# A fitted model's guesses (not first-principles results)

Within ML-r2SCAN+rVV10, rhombohedral RbLaO2(10-14) on a trigonal Ni2In3(01-11) substrate, fit 3 (remark: this method failed a lab check) is found to have an interfacial work of separation of 0.88 J/m^2. Within ML-r2SCAN+rVV10, cubic SrTiO3(100) on a trigonal Rb2PtC2(10-10) substrate (remark: this method failed a lab check) is found to have an interfacial work of separation of 0.69 J/m^2. Within ML-r2SCAN+rVV10, orthorhombic Rh2O3(100) on a cubic BaTe(100) substrate (remark: this method failed a lab check) is found to have an interfacial work of separation of 1.45 J/m^2. P42/mnm TiO2(110) on Pm-3m SrHg(100), fit 2 was studied in ML-r2SCAN+rVV10 (remark: this method failed a lab check), where its interfacial work of separation equals 1.92 J/m^2. Within ML-r2SCAN+rVV10, orthorhombic LaRhO3(100) on an orthorhombic NiSi(111) substrate (remark: this method failed a lab check) is found to have an interfacial work of separation of 2.97 J/m^2. Within ML-r2SCAN+rVV10, tetragonal Ba2PbO4(110) on a hexagonal CdSe(10-10) substrate (remark: this method failed a lab check) is found to have an interfacial work of separation of 0.79 J/m^2. Within ML-r2SCAN+rVV10, orthorhombic SrY2O4(001) on a cubic RbI(110) substrate (remark: this method failed a lab check) is found to have an interfacial work of separation of 0.45 J/m^2. Within ML-r2SCAN+rVV10, trigonal HfTe2(0001) on a monoclinic Ga2O3(100) substrate, fit 2 (remark: this method failed a lab check) is found to have an interfacial work of separation of 0.32 J/m^2. Within ML-r2SCAN+rVV10, cubic Ir(100) on a cubic InP(110) substrate (remark: this method failed a lab check) is found to have an interfacial work of separation of 3.59 J/m^2. Within ML-r2SCAN+rVV10, F-43m GaAs(110) on Pm-3m LuPd(100) (remark: this method failed a lab check) is found to have an interfacial work of separation of 2.21 J/m^2. cubic MgTe2(110) on a hexagonal CdSe(11-20) substrate was studied in ML-r2SCAN+rVV10 (remark: this method failed a lab check), where its interfacial work of separation equals 0.50 J/m^2. Within ML-r2SCAN+rVV10, hexagonal Ho(0001) on a rhombohedral RbHoO2(0001) substrate (remark: this method failed a lab check) is found to have an interfacial work of separation of 0.21 J/m^2. hexagonal Ho(10-10) on an orthorhombic Ta3N5(110) substrate was studied in ML-r2SCAN+rVV10 (remark: this method failed a lab check), where its interfacial work of separation equals 3.25 J/m^2. tetragonal ZrSiO4(110) on a monoclinic LuNbO4(110) substrate was studied in ML-r2SCAN+rVV10 (remark: this method failed a lab check), where its interfacial work of separation equals 1.20 J/m^2. cubic KMgF3(100) on a cubic GaAs(100) substrate, fit 2 was studied in ML-r2SCAN+rVV10 (remark: this method failed a lab check), where its interfacial work of separation equals 0.58 J/m^2. Within ML-r2SCAN+rVV10, cubic ZrMo2(100) on a cubic BaSe(100) substrate (remark: this method failed a lab check) is found to have an interfacial work of separation of 1.38 J/m^2. Within ML-r2SCAN+rVV10, cubic TiIr3(110) on a tetragonal ZrO2(101) substrate (remark: this method failed a lab check) is found to have an interfacial work of separation of 2.11 J/m^2. Cmcm CrB(010) on Fm-3m Co2MnSi(211) was studied in ML-r2SCAN+rVV10 (remark: this method failed a lab check), where its interfacial work of separation equals 5.27 J/m^2. Within ML-r2SCAN+rVV10, orthorhombic Si2N2O(110) on a triclinic Mg2V2O7(001) substrate (remark: this method failed a lab check) is found to have an interfacial work of separation of 1.92 J/m^2. Within ML-r2SCAN+rVV10, Fm-3m TaC(100) on Pm-3m FeCo(110) (remark: this method failed a lab check) is found to have an interfacial work of separation of 3.13 J/m^2. Fm-3m Ba2MgWO6(110) on Pnma YScO3(001) was studied in ML-r2SCAN+rVV10 (remark: this method failed a lab check), where its interfacial work of separation equals 1.75 J/m^2. Within ML-r2SCAN+rVV10, cubic Cu3TaS4(110) on an orthorhombic FeSe2(010) substrate, fit 2 (remark: this method failed a lab check) is found to have an interfacial work of separation of 0.77 J/m^2. P63/mmc Ti3Al(10-10) on R-3c Al2O3(0001) was studied in ML-r2SCAN+rVV10 (remark: this method failed a lab check), where its interfacial work of separation equals 2.21 J/m^2. tetragonal Zr9S2(001) on a cubic KBr(100) substrate was studied in ML-r2SCAN+rVV10 (remark: this method failed a lab check), where its interfacial work of separation equals 0.59 J/m^2.